Approximate values from a learned model for real and hypothetical materials (not simulated directly)

With ML-DFT-r2SCAN, we obtain for Y3Tl (space group P63/mmc) a shear modulus of elasticity of 27.9 GPa.

Calculations on Cd2Sn3O8 (space group C2/m) (at 300 K) with ML-r²SCAN+U yield an isotopically pure κ_ph of 10.1 W/m-K.

Calculations on interstitial Ge (Ge_{i}) diffusion in BeGeAs2 (space group Pca21) (ion charge: 3, path: the easiest) with ML-r²SCAN on a learned potential's paths yield an activation energy for migration of 0.55 eV.

With ML-r²SCAN+rVV10, we obtain for 2L-VSiTe3 (remark: this method failed a lab check) an interlayer separation energy of 0.290 J/m².

With ML-DFT-HSE06, we obtain for PdVO4 (space group R32) an estimated E_gap of 0.76 eV.

Calculations on Zr2Pt (space group Ia-3) with ML-DFT-r2SCAN yield a shear modulus of elasticity of 34.0 GPa.

With ML-DFT-HSE06, we obtain for the (010) surface of V2Mo2O11 (space group Cm) (from the bulk band edges) a valence band maximum below the vacuum level of 8.88 eV.

With ML-DFT-r2SCAN, we obtain for AuPb2/GaN (10-10) a γ_int of 1.53 J/m².

With ML-r²SCAN+rVV10, we obtain for the TiS2/1L-MoSSe (S side down) junction an unrelaxed work of adhesion of 0.29 J/m².

With ML-r²SCAN+rVV10 with HSE06 band edges, we obtain for monolayer InSe on Rh(111) (remark: this method failed a lab check) an electron injection barrier of 0.52 eV.

With ML-DFT-r2SCAN, we obtain for CuInMo2O8 (space group C2/c) a conduction-band effective mass of 1.88 m₀.

With ML-DFT-r2SCAN, we obtain for the (51-1) facet of CaLuO2(O2) (space group Cm) a valence band maximum below the vacuum level of 5.14 eV.